At the ML-r2SCAN level, CaGeSnO$_4$ in P-3m1 shows an electronic permittivity by r2SCAN of 3.96.
At the ML-HSE06 level, Ba5Ti2W2O15 in P-3m1 shows an electronic permittivity of 4.54.